These calculated values have been blurred a little, so none is exact

We ran approximate HSE06 on an extra H atom between lattice sites and interstitial O on neighbouring sites in m-ZrO2 and found that its +2/+1 transition level relative to the CBM (downward) is 3.96 eV.
We ran approximate HSE06 on N on O's site next to Ta on Hf's site in polar orthorhombic HfO2 and found that its transition level below conduction band (+2/+1) is 5 eV.
We ran approximate HSE06 on P on the C site beside an O atom occupying a C site in diamond and found that its depth of the 0/-1 level below the CBM is 2.84 eV.
When the Ti_Mg substitutional defect and an extra H atom between lattice sites on neighbouring sites in periclase (MgO) is calculated with approximate HSE06, the depth of the +1/0 level below the CBM is 2.64 eV.
When a single C atom replacing O and F occupying one O site side by side in HfZrO4 in Pc (an ordered alloy) is calculated with approximate HSE06, the transition level below conduction band (+3/+1) is 3.08 eV.
We ran approximate HSE06 on the N_O-V_O pair in cubic Sc2O3 and found that its +4/+2 transition level relative to the CBM (downward) is 4.17 eV.
We ran approximate HSE06 on a vacant P site immediately neighbouring a single Mg atom replacing Ga in zinc-blende GaP and found that its distance of the +2/0 level below the conduction band is 2.05 eV.
When a nearest-neighbor pair of magnesium replacing an aluminum atom and substitutional magnesium on the aluminum sublattice in alpha-Al2O3 in R-3c is calculated with approximate HSE06, the -1/-2 level below the conduction band minimum is 6.75 eV.
We ran approximate HSE06 on S at a site normally held by O paired with the S-on-O substitution at nearest-neighbour distance in β-Ga2O3 (remark: S_O–S_O(+4) may not be converged; the host may rearrange around S_O–S_O(+4)) and found that its +4/+2 transition level relative to the CBM (downward) is 3.63 eV.
We ran approximate HSE06 on the nearest-neighbour pair of the F interstitial and the Al_Ga substitutional defect in InGaZnO4 in P2/m (an ordered alloy) (remark: Al_Ga–F_i(+1) can rearrange into a lower defect; Al_Ga–F_i can rearrange into a lower defect) and found that its depth of the +2/+1 level below the CBM is 3.27 eV.
We ran approximate HSE06 on the Bi_Ge-V_Ge pair in germanium and found that its charge transition level (-1/-2) below the conduction band minimum is 0.41 eV.
We ran approximate HSE06 on a nearest-neighbor pair of a F_N substitution and C substituting for Ga in alpha-GaN and found that its energy of the +3/+2 transition below the conduction band bottom is 0.72 eV.